Calculated results with some random noise added

With approximate HSE06, we obtain for a C atom occupying an O site next to Si replacing an Al atom in sapphire (Al2O3) a ε(-1/-3) referenced to the valence band edge of 7.7 eV.

With approximate HSE06, we obtain for Sr at a site normally held by Hf as a nearest neighbour of one Ta atom in place of a host Hf atom in HfO2 [Pca21] (remark: the host may rearrange around Sr_Hf–Ta_Hf(+2); the host may rearrange around Sr_Hf–Ta_Hf(+1)) a transition level above valence band (+2/+1) of 0.2 eV.